Estimated by a model fitted to DFT

ML-estimated DFT-HSE06 gives the Hᵢ-I_O associate in ordered Hf₀.₅Zr₀.₅O₂ (#7) (atomically ordered alloy) a binding energy of the complex (I_O⁺³ + Hᵢ⁺¹ → (I_O–Hᵢ)⁺⁴, positive means attraction) of -0.14 eV.

estimated DFT-HSE06 gives the Liᵢ-Ge_Si associate in α-quartz silicon dioxide (#154) (remark: shallow levels aren't counted) an E(-1/+1) - E_VBM of 5.45 eV.

ML-estimated DFT-HSE06 gives the Cuᵢ-Si_C associate in 4H-carborundum (#186) a binding energy of the complex (neutral defects, positive means attraction) of 0.53 eV.

surrogate DFT-HSE06 gives the Nᵢ-P_O associate in hafnium dioxide (#29) a binding energy of the complex (P_O⁺³ + Nᵢ⁺¹ → (P_O–Nᵢ)⁺⁴, positive means attraction) of 2.3 eV.